Throughout this document, values are a machine-learned model's estimates of what the named functional would produce, not calculations or measurements. Some random noise has been added.

What does ML-estimated r2SCAN+rVV10 give for the relaxed work of separation (impurity left on the energetically preferred surface) of Bi(0001)/W-terminated WC(0001) with 2.00 ML of N between film and substrate (remark: this method has passed no lab check, and failed one on pairs that react)? 0.82 J/m².
With the ML-estimated DFT (r2SCAN) functional, the segregation energy per dopant atom for the Zn_Si substitutional defect in the interfacial region of a-Hf0.7Ga0.3O1.85/SiGe3(001) (remark: an idealized interface; a learned potential made the glass) works out to -0.54 eV.
The predicted association energy (positive means attraction) for neutral pair from neutral constituents for the gold–platinum complex (Au$_\text{i}$–Pt$_\text{i}$) in zinc-blende Si$_{0.5}$Ge$_{0.5}$ (alloy in an ordered configuration), using ML-estimated hybrid DFT (HSE06), is about 1.5 eV.
The ML-estimated hybrid DFT (HSE06) functional places the binding energy (positive if they attract) (between neutral defects) for Ba on Ga's site next to Cu on Ga's site in zinc-blende GaAs (F-43m) at 0.8 eV.
The ML-estimated DFT (r2SCAN) number for the minimum segregation energy (interface minus semiconductor interior, at the most favourable site) of Ni at an interstitial site where CoSi meets Si(110) (remark: an idealized interface) is -2.1 eV.
When Au on Ge's site next to interstitial W in diamond-cubic Ge (Fd-3m) is treated with ML-estimated hybrid DFT (HSE06), the pair binding energy (positive if bound) for neutral pair from neutral constituents is about 1.66 eV.
